Machine-learning estimates, not calculations

surrogate r2SCAN run on TiO2 (P42/mnm), migration of interstitial Zn, rutile, charge 0 finished: long-range migration barrier = 0.79 eV
estimated HSE06 run on theta-Al2O3, C_O-W_Al pair finished: Fermi-level-dependent binding energy at mid-gap = 2.23 eV
ML-predicted HSE06 run on rutile SnO2, F_O-Cl_i pair finished: binding energy (positive if they attract) (F_O(+1) + Cl_i(+1) → F_O–Cl_i(+2)) = -0.17 eV
estimated r2SCAN run on diamond, Sb on the C site paired with a C vacancy, q = -2 finished: migration enthalpy = 9.25 eV